Surrogate-model predictions

Fm-3m HfN(100) on Cmcm LaRh(111) / ML-predicted r2SCAN+rVV10 / work of interfacial separation 1.84 J/m2
P2$_1$ HfZrO$_4$(001) [ferroelectric hafnia (100)] grown on R$\bar{3}$m BaTiF$_6$(10$\bar{1}$0) / ML-predicted r2SCAN+rVV10 / work of interfacial separation 1.22 J/m2
P4/mmm MnPd(101) grown on C2/m CoGe(100) / ML-predicted r2SCAN+rVV10 / work of interfacial separation 3.04 J/m2
Fm$\bar{3}$m YSb(100) grown on P4/nmm AgLaOS(102) / ML-predicted r2SCAN+rVV10 (remark: this method failed a lab check: work of separation) / work of interfacial separation 0.83 J/m2
Pmc2$_1$ AlGaN$_2$(010) [wurtzite (10-10)] grown on Immm K$_2$PtS$_2$(011) / ML-predicted r2SCAN+rVV10 / work of interfacial separation 0.61 J/m2
Fm$\bar{3}$m Ir(111) grown on I4/mcm Mo$_5$Si$_3$(101) / ML-predicted r2SCAN+rVV10 / work of interfacial separation 5.24 J/m2
Fd$\bar{3}$m HfMo$_2$(100) grown on P2$_1$/m ZrS$_3$(001) / ML-predicted r2SCAN+rVV10 (remark: this method failed a lab check: work of separation) / work of interfacial separation 2.87 J/m2
Fd-3m LuRh2(111) on Fm-3m Ag(111) / ML-predicted r2SCAN+rVV10 / work of interfacial separation 2.73 J/m2
P$\bar{3}$1m Ta$_2$N(10$\bar{1}$0) grown on Pca2$_1$ ZrO$_2$(100) / ML-predicted r2SCAN+rVV10 (remark: this method failed a lab check: work of separation) / work of interfacial separation 3.3 J/m2